MgGeO3 (space group #148), oxygen vacancy, at the defect's most favorable μ limit / ML-r2SCAN with HSE06 band edges (remark: further charges may be stable) / formation energy with Fermi level in mid gap: 2.1 eV
LaWN3 (space group #15), terbium-for-lanthanum substitution / an ML model of the study of a defect (r2SCAN, against HSE06's band edges) (remark: further charges may be stable) / defect's formation energy in mid-gap, under the growth that favours it: 0.3 eV
Mg2HgCdS4 (space group I-42m), Nd on Hg's site, in the growth that favours it most / ML-r2SCAN with HSE06 band edges (remark: further charges may be stable) / formation energy with Fermi level in mid gap: 1.0 eV
Mg2Ga2O5 (space group R3m), As on O's site / an ML model of the study of a defect (r2SCAN, against HSE06's band edges) (remark: further charges may be stable) / defect's formation energy in mid-gap, under the growth that favours it: 3.2 eV
PbS2 (space group #205), silver-for-sulfur substitution, at the defect's most favorable μ limit / ML-r2SCAN+rVV10 with HSE06 band edges (remark: further charges may be stable) / formation energy with Fermi level in mid gap: 0.5 eV
AgBiSCl2 (space group Cmcm), Er on Bi's site, in the growth that favours it most / ML-r2SCAN with HSE06 band edges (remark: further charges may be stable) / formation energy with Fermi level in mid gap: 0.6 eV
BaCuSeF (space group P4/nmm), In on Cu's site, in the growth that favours it most / ML-r2SCAN with HSE06 band edges (remark: further charges may be stable) / formation energy with Fermi level in mid gap: 2.7 eV
ZrSiO4 (space group #88), hydrogen in an interstitial position, at the defect's most favorable μ limit / ML-r2SCAN with HSE06 band edges (remark: further charges may be stable) / formation energy with Fermi level in mid gap: 1.4 eV
HfSiO4 (space group #88), palladium in an interstitial position / an ML model of the study of a defect (r2SCAN, against HSE06's band edges) (remark: further charges may be stable) / defect's formation energy in mid-gap, under the growth that favours it: 7.1 eV
Zn8Te7Se (space group #111), zinc vacancy, at the defect's most favorable μ limit / ML-r2SCAN+rVV10 with HSE06 band edges (remark: further charges may be stable) / formation energy with Fermi level in mid gap: 0.4 eV
YAsO4 (space group I41/amd), interstitial Ge, in the growth that favours it most / ML-r2SCAN with HSE06 band edges (remark: further charges may be stable) / formation energy with Fermi level in mid gap: 4.1 eV
chalcopyrite MgGeP2, hydrogen in an interstitial position / an ML model of the study of a defect (r2SCAN, against HSE06's band edges) (remark: further charges may be stable) / defect's formation energy in mid-gap, under the growth that favours it: 1.5 eV
NdCuS2 (space group P21/c), interstitial H, in the growth that favours it most / ML-r2SCAN with HSE06 band edges (remark: further charges may be stable) / formation energy with Fermi level in mid gap: 1.7 eV
Y4Se3Te3 (space group #26), aluminum-for-yttrium substitution / an ML model of the study of a defect (r2SCAN+rVV10, against HSE06's band edges) (remark: further charges may be stable) / defect's formation energy in mid-gap, under the growth that favours it: 1.0 eV
ZnTe2MoRu (space group P-1), interstitial H / an ML model of the study of a defect (r2SCAN, against HSE06's band edges) (remark: further charges may be stable) / defect's formation energy in mid-gap, under the growth that favours it: 1.2 eV
ZnGeO3 (space group R3c), Al on Zn's site, in the growth that favours it most / ML-r2SCAN with HSE06 band edges (remark: further charges may be stable) / formation energy with Fermi level in mid gap: -0.9 eV